* Ba0.5Sr0.5TiO3/K0.5Ag0.5TaO3 on LSAT(001): an ML model of a dielectric-dependent hybrid+SOC (remark: this method failed a lab check) VBO (Ba0.5Sr0.5TiO3 − K0.5Ag0.5TaO3) -0.06 eV